Estimated by a model fitted to DFT

At the ML-predicted r2SCAN+rVV10 level, a film of cubic ZrO2(110) on rhombohedral RbDyO2(10-14) shows a work of separation of 1.63 J/m².
According to ML-predicted r2SCAN+rVV10, a film of CsCl-type TiRe(110) on cubic CdSe(110) (remark: this method failed a lab check: work of separation) has a work of separation of 2.34 J/m².